Approximate values from a learned model for materials that may not exist.

According to ML-DFT-r2SCAN, Sc<sub>5</sub>FeZn<sub>4</sub> (P2<sub>1</sub>/m) has a figure of merit ρλ along the optimal transport axis of 12 ×10⁻¹⁶ Ω m².

According to ML-DFT-r2SCAN, Rb6RhAu3 (P21/c) has a figure of merit ρλ along the optimal transport axis of 85 ×10⁻¹⁶ Ω m².

According to ML-DFT-r2SCAN, Rh12IrPd6 (P-1) has a figure of merit ρλ along the optimal transport axis of 5.9 ×10⁻¹⁶ Ω m².

At the ML-DFT-r2SCAN level, La2Rh4GaCd3 (P-4m2) shows a figure of merit ρλ along the optimal transport axis of 17 ×10⁻¹⁶ Ω m².